Estimates for ideal, clean interfaces

With ML-predicted r2SCAN+rVV10, we obtain for rhombohedral TlErS$_{2}$(0001) grown on cubic AlAs(111)A an interface separation energy of 0.45 J m⁻². With ML-predicted r2SCAN+rVV10, we obtain for L21 Co$_{2}$MnAl(111) grown on zinc-blende BeTe(111)A (remark: this method failed a lab check: work of separation) an interface separation energy of 2.37 J m⁻². With ML-predicted r2SCAN+rVV10, we obtain for Pnma Ca2Sn(100) on Pna21 CdP2(010) an interface separation energy of 1.53 J m⁻². Calculations on orthorhombic SrRuO$_{3}$(010) grown on orthorhombic PtGe(011) with ML-predicted r2SCAN+rVV10 yield an interface separation energy of 1.68 J m⁻².